According to ML-r2SCAN+rVV10 with HSE06 band edges, a rhombohedral SrSn2As2(0001)/cubic CaO(100) stack (remark: this method failed a lab check) has a Schottky barrier to the conduction band of 3.4 eV.